* amorphous Si20As80: ML-r2SCAN+D3 (remark: a learned potential made the glass) formation energy E_f -0.09 eV atom⁻¹
* amorphous Ge31Si11As17Se41: ML-r2SCAN+D3 (remark: a learned potential made the glass) formation energy E_f -0.11 eV atom⁻¹